Surrogate-model predictions

Task: estimate the ML-predicted r²SCAN+rVV10 result for the NbRh<sub>3</sub>(100)/NbTe<sub>2</sub>(20-1) interface.
Answer: work of separation per unit area 2.02 J/m2

Q: What does ML-predicted r²SCAN+rVV10 give for P-4m2 CdZnTe2(001) [zincblende (100)] on Fm-3m MnO(100)?
A: The work of separation per unit area is 0.73 J/m2.